# Machine-learning estimates (not first-principles results)

At the ML-HSE06 level, CsP3S2O4 [P2_1/c] shows an estimated smallest direct band-gap energy Eg,dir of 4.47 eV. At the ML-r²SCAN+rVV10 and r²SCAN level, Bi(OH)2Cl [P2_1/m] shows an electron Fröhlich parameter αe of 3.14.